Formula & Space group & Method & Remark & Result \\
\hline
GaDyO₃ & P2₁/c, No. 14 & ML-DFT (r2SCAN) & - & average electron effective mass 0.41 m0 \\
amorphous Sb30Al4Se66 & - & ML-DFT (r2SCAN) & a learned potential made the glass & static k value 23.7 \\
Y(0001) on top of rock salt-type LiF(001) & - & ML-r²SCAN+rVV10 & this method failed a lab check & ideal work of separation 0.37 J/m² \\
Fm-3m LaSb(100) on Pnma Tl2BeF4(001) & - & ML-r²SCAN+rVV10 with HSE06 band edges & this method failed a lab check & n-type Schottky barrier height 1.32 eV \\
AlInZnO₄ & Cmcm, No. 63 & ML-DFT (r2SCAN) & - & mh 1.66 m0 \\
Sn₃Pd₂NiSc₃ & P6̄2m, No. 189 & ML-DFT (r2SCAN) & - & bulk modulus 115 GPa \\
silicon-arsenic-selenium glass (9 at.% Si, 25 at.% As and 66 at.% Se) & - & ML-DFT (r2SCAN) & a learned potential made the glass & static k value 8.8 \\
Si0.46875Ge0.53125/Al0.5625Ga0.4375As0.125P0.875 on In0.0625Al0.9375P(001) & - & ML-HSE06 + spin-orbit coupling & this method failed a lab check & valence band offset Ev(Si₀.₄₆₈₇₅Ge₀.₅₃₁₂₅) − Ev(Al₀.₅₆₂₅Ga₀.₄₃₇₅As₀.₁₂₅P₀.₈₇₅) 1.01 eV \\